According to ML-DD-r²SCANH with spin-orbit coupling, Bi<sub>2</sub>CdRb<sub>7</sub>As<sub>7</sub>O<sub>25</sub> (Cmce) has an excess of the least direct gap over the band gap by DD-r2SCANH of 0.022 eV.
According to ML-DD-r²SCANH with spin-orbit coupling, MgCs<sub>2</sub>O<sub>2</sub> (P-1) has an excess of the least direct gap over the band gap by DD-r2SCANH of 0.030 eV.